Estimated by a model fitted to DFT

Task: estimate the estimated r2SCAN+rVV10 result for Imma NiFe2O4(100) [spinel (110)] on top of P-4m2 InGaP2(100) [zincblende (110)].
Answer: work of separation 1.5 J/m²